At the ML-r2SCAN+rVV10 and r2SCAN level, MgCdZr2N4 [I-4] shows a stiffness coefficient c44 of 73.8 GPa.
At the ML-r2SCAN level, NaTa(AsO4)2 [C2/m, monoclinic] shows a stiffness coefficient c44 of 32.5 GPa.
According to ML-r2SCAN+rVV10, TiNBr [Pmmn, orthorhombic] has a stiffness coefficient c44 of 12.1 GPa.
At the ML-r2SCAN level, HfSc4Te4Se [Pmmm] shows a stiffness coefficient c44 of 37.2 GPa.